Machine-learning estimates, not calculations

Calculations on Li on Ge's site next to Lu on Ge's site in alpha-quartz GeO2 (space group P3121) with ML-hybrid DFT (HSE06) yield a binding energy of the complex ((Li$_{\mathrm{Ge}}$-Lu$_{\mathrm{Ge}}$)$^{-2}$ from Li$_{\mathrm{Ge}}^{-1}$ + Lu$_{\mathrm{Ge}}^{-1}$, energy cost of separating the pair) of 0.94 eV. With estimated DFT (r2SCAN), we obtain for Br diffusing interstitially in hexagonal La$_{2}$O$_{3}$ (space group P$\bar{3}$m1, no. 164) (charge state +1) a migration barrier of 1.14 eV.